At the ML-r²SCAN level, orthorhombic SrMg6Ag6 in Immm shows a reflectance (550 nm) of 84.5 %.

At the ML-r2SCAN with spin–orbit coupling level, monoclinic PbSbOF5 in P21 shows a conduction spin splitting coefficient α of 0.1964 eV Å.

According to ML-r2SCAN with HSE06 band edges, Ni on Mg's site in Mg2P2O7 in C2/m (in the growth that favours it most) (remark: further charges may be stable) has a formation energy with Fermi level at valence band top (charge +1) of -0.85 eV.

According to ML-r²SCAN, tetragonal La6Ga9CoRu5Rh6 in P4mm has a states at the Fermi level of 0.521 per eV per atom.